Estimates for ideal, clean interfaces

the Pm-3m ThRh3 (100)/P4/nmm LiOH (001) interface was studied in ML-predicted r²SCAN+rVV10 (remark: this method failed a lab check: work of separation), where its work of separation W_sep equals 0.61 J/m^2. I4/mmm In(110) on C2/m In2Ge2O7(010) was studied in ML-predicted r²SCAN+rVV10 (remark: this method failed a lab check: work of separation), where its work of separation W_sep equals 1.38 J/m^2. Within ML-predicted r²SCAN+rVV10, R-3m SrCN2(01-12) on Pm-3m Ca3PN(110) is found to have a work of separation W_sep of 0.81 J/m^2. the Pm-3m ZrRu (110)/P63/mmc V2GaC (0001) interface was studied in ML-predicted r²SCAN+rVV10, where its work of separation W_sep equals 4.54 J/m^2. Pm-3m ZrIr3(100) on R-3 BiI3(01-12) was studied in ML-predicted r²SCAN+rVV10 (remark: this method failed a lab check: work of separation), where its work of separation W_sep equals 1.95 J/m^2. Within ML-predicted r²SCAN+rVV10, P63/mmc Sc2O2S(0001) on Pbam Pb3O4(110) is found to have a work of separation W_sep of 0.54 J/m^2. Within ML-predicted r²SCAN+rVV10, the R-3m Sr3P2O8 (01-12)/F-43m TmNiSb (110) interface is found to have a work of separation W_sep of 0.97 J/m^2. the P63/mmc AlTi4N3 (0001)/I-4 InPS4 (100) interface was studied in ML-predicted r²SCAN+rVV10 (remark: this method failed a lab check: work of separation), where its work of separation W_sep equals 3.29 J/m^2.